barium arsenide (Ba₃As₂) (R-3c, No. 167) (temperature: 300) was studied in ML-r²SCAN+rVV10, where its lattice contribution to the thermal conductivity at 300 K (directional average, single isotope per element, r2SCAN + BTE) equals 1.22 W/mK. Within ML-r²SCAN, HfTaFeCoAs₂ (Pmn2₁, No. 31) (at 300 K) is found to have a lattice thermal conductivity without isotope scattering of 15.0 W/mK. Within ML-r²SCAN+rVV10, BaSrCdSbAs (Cmc2₁, No. 36) (at 300 K) is found to have a lattice thermal conductivity without isotope scattering of 1.55 W/mK. Within ML-r²SCAN, Zn₂NiO₃ (Cmcm, No. 63) (temperature: 300) is found to have a lattice contribution to the thermal conductivity at 300 K (directional average, single isotope per element, r2SCAN + BTE) of 20.9 W/mK. Within ML-r²SCAN+rVV10, Bi3SbSe6 (R-3m) is found to have a lattice contribution to the thermal conductivity at 300 K (directional average, single isotope per element, r2SCAN + BTE) of 1.38 W/mK. SrEr₂MnO₅ (Immm, No. 71) (at 300 K) was studied in ML-r²SCAN+U, where its lattice thermal conductivity without isotope scattering equals 2.40 W/mK. Within ML-r²SCAN, CaZn₂N₂ (P-3m1, No. 164) (at 300 K) is found to have a lattice thermal conductivity without isotope scattering of 10.0 W/mK. Si₂MnV₂O₈(OH) (P2₁/m, No. 11) (at 300 K) was studied in ML-r²SCAN+U, where its lattice thermal conductivity without isotope scattering equals 5.9 W/mK. K₂LiSrCl₅ (Cmc2₁, No. 36) (at 300 K) was studied in ML-r²SCAN+rVV10, where its lattice thermal conductivity without isotope scattering equals 0.73 W/mK. CoAsP (Pbca) (temperature: 300) was studied in ML-r²SCAN, where its lattice contribution to the thermal conductivity at 300 K (directional average, single isotope per element, r2SCAN + BTE) equals 32.0 W/mK. Cs₃VO(BO₃)(O₂)₂ (P2₁/c, No. 14) (at 300 K) was studied in ML-r²SCAN, where its lattice thermal conductivity without isotope scattering equals 0.63 W/mK. HfO₄ (C2/c, No. 15) (at 300 K) was studied in ML-r²SCAN+rVV10, where its lattice thermal conductivity without isotope scattering equals 8.5 W/mK.